Surrogate-model predictions

surrogate r²SCAN+rVV10 run on PdP2O6(210) covered by AgScO2(0001) finished: interfacial work of separation = 0.91 J m⁻²
surrogate r²SCAN+rVV10 run on I4/mmm Pt2Si(112) on P63mc CdSe(11-20) (remark: this method failed a lab check: work of separation) finished: interfacial work of separation = 1.04 J m⁻²
surrogate r²SCAN+rVV10 run on YB6(110) covered by TaS2(0001) finished: interfacial work of separation = 1.69 J m⁻²
surrogate r²SCAN+rVV10 run on Fm-3m HgPo(110) on Pbcn Rh2S3(100) (remark: this method failed a lab check: work of separation) finished: interfacial work of separation = 1.06 J m⁻²
surrogate r²SCAN+rVV10 run on MgGeP2(110) covered by YScO3(100) finished: interfacial work of separation = 1.49 J m⁻²
surrogate r²SCAN+rVV10 run on Cmcm ScSi(001) on P-6m2 NbN(10-11) finished: interfacial work of separation = 2.63 J m⁻²
surrogate r²SCAN+rVV10 run on fcc Co(100) covered by MnIr(112) finished: interfacial work of separation = 4.29 J m⁻²
surrogate r²SCAN+rVV10 run on Os(0001) covered by Cu(110) finished: interfacial work of separation = 3.84 J m⁻²
surrogate r²SCAN+rVV10 run on hexagonal GaN(10-10) covered by ZrN(100) (remark: this method failed a lab check: work of separation) finished: interfacial work of separation = 2.11 J m⁻²
surrogate r²SCAN+rVV10 run on CuSe2(101) covered by Cr3C2(001) finished: interfacial work of separation = 3.27 J m⁻²
surrogate r²SCAN+rVV10 run on Ca(111) on YOF(0001) (rhombohedral oxyfluoride structure) (remark: this method failed a lab check: a work of adhesion's change between two substrates) finished: interfacial work of separation = 0.54 J m⁻²
surrogate r²SCAN+rVV10 run on tetragonal BaTiO3(100) covered by ErMg(110) (remark: this method failed a lab check: work of separation) finished: interfacial work of separation = 2.6 J m⁻²
surrogate r²SCAN+rVV10 run on TiSe(10-10) covered by Ru(10-10) finished: interfacial work of separation = 3.33 J m⁻²
surrogate r²SCAN+rVV10 run on W2C(010) covered by Ga(100) finished: interfacial work of separation = 3.45 J m⁻²
surrogate r²SCAN+rVV10 run on Cd(0001) on Si-ended Mo3Si(110) (A15 structure) (remark: this method has passed no lab check, and failed one on pairs that react) finished: interfacial work of separation = 1.44 J m⁻²
surrogate r²SCAN+rVV10 run on ZnPdF6(0001) covered by Ta(111) (remark: this method failed a lab check: work of separation) finished: interfacial work of separation = 6.4 J m⁻²
surrogate r²SCAN+rVV10 run on SrSe(100) covered by ZnP2(001) finished: interfacial work of separation = 0.4 J m⁻²
surrogate r²SCAN+rVV10 run on Mo5Ge3(101) covered by Ag(111) finished: interfacial work of separation = 2.31 J m⁻²
surrogate r²SCAN+rVV10 run on Fm-3m Cu(111) on Pm-3m HfRu(100) finished: interfacial work of separation = 3.79 J m⁻²
surrogate r²SCAN+rVV10 run on Cr2AlC(0001) covered by As(0001) finished: interfacial work of separation = 2.27 J m⁻²
surrogate r²SCAN+rVV10 run on P63/mmc Hf2S(0001) on P6/mmm YSi2(11-20) finished: interfacial work of separation = 3.19 J m⁻²
surrogate r²SCAN+rVV10 run on Ag2BaGeS4(100) covered by RuB2(100) (remark: this method failed a lab check: work of separation) finished: interfacial work of separation = 1.46 J m⁻²
surrogate r²SCAN+rVV10 run on SiO2(101) [I-42d] covered by WN(0001) (remark: this method failed a lab check: work of separation) finished: interfacial work of separation = 2.71 J m⁻²
surrogate r²SCAN+rVV10 run on Rb2PtS2(011) covered by TaN(10-10) [P-6m2] (remark: this method failed a lab check: work of separation) finished: interfacial work of separation = 0.55 J m⁻²